BrFInTl [R3m, no. 160] / ML-r2SCAN+rVV10 shifted to the HSE06 gap / refractive index at 589 nm (E ⊥ c): 2.59
hexagonal BeO (10-10) on top of cubic C (100) / ML-r2SCAN+rVV10 with HSE06 band edges / barrier height for electrons going from C to BeO: 1.30 eV